## BaSrSn2S4 (P2/m)
ML-r²SCAN+rVV10 shifted to the HSE06 gap results
onset of direct absorption at 1 per μm: 2.24 eV

## monoclinic Fe2InTe4 (C2/m)
ML-r²SCAN+rVV10 results
density: 6.46 g/cm³

## Na4Ni3SiS8 (R-3m)
ML-r²SCAN results
density: 3.35 g/cm³

## Ce15Ti5Zn8Sn4 (I4/mmm)
ML-r²SCAN results
interband ε2 (0.75 eV): 46.8

## Cu2MoO4 (P-1)
ML-r²SCAN results
widest phonon gap: 114 cm-1

## tetragonal Co5Mn3 (I4/mmm)
ML-r²SCAN results
sunlight absorbed by an opaque piece: 40.1 %

## NbNiIr (Pnma)
ML-r²SCAN results
resistivity times mean free path: 25.4 ×10⁻¹⁶ Ω m²

## tetragonal GaHf2Mo (P4/mmm)
ML-r²SCAN results
lowest plasmon: 17.9 eV

## orthorhombic CdF7FrZr(100) slab (Cmcm), from the bulk band edges
ML-r²SCAN results
electron affinity: 2.22 eV

## GdGaCl6 (C2)
ML-r²SCAN+rVV10 shifted to the HSE06 gap results
efficiency of an ideal solar cell 0.5 μm thick by direct absorption: 0.0 %

## cubic Al3BHf (Pm-3m)
ML-r²SCAN results
cohesive energy: 4.91 eV/atom

## hexagonal Ir2NbRhTi4 (P-6m2)
ML-r²SCAN results
reflectance (633 nm): 59.8 %

## rhombohedral MoNi4O8Te (R3c)
ML-r²SCAN results
volume: 12.0 Å³ per atom

## cubic Cl9CoCu3O3PrZn3 (Im-3)
ML-r²SCAN+U results
transverse sound speed: 2.22 km/s

## tetragonal ErGe2Ni2(101) slab (I4/mmm)
ML-r²SCAN results
tensile surface stress averaged over directions: 0.78 N/m

## monoclinic BiF5Pb (C2/m)
ML-r²SCAN+rVV10 results
density: 7.82 g/cm³

## Ta6TiSbPbC3 (P1)
ML-r²SCAN results
mean sound speed: 2.88 km/s

## Rb2PdUO6 (Fm-3m)
ML-r²SCAN shifted to the HSE06 gap results
Abbe number: 5.24

## cubic AgGaPdZn (F-43m)
ML-r²SCAN results
elastic constant (C44): 64.9 GPa

## tetragonal BiO8P2Y (I-4m2)
ML-r²SCAN results
zero point energy: 86 meV/atom

## Nb6PtSn (Pm-3)
ML-r²SCAN results
states at Fermi level: 1.39 per eV per atom

## EuGa2H2 (P-3m1)
ML-r²SCAN results
vibrational free energy (600 K): -54 meV/atom

## Rb2TlSnAuS4 (P21/c)
ML-r²SCAN+rVV10 results
universal anisotropy index: 1.10

## Y11CuW12O48 (C2/m), at 300 K
ML-r²SCAN+U results
median speed (heat carriers): 2.70 km/s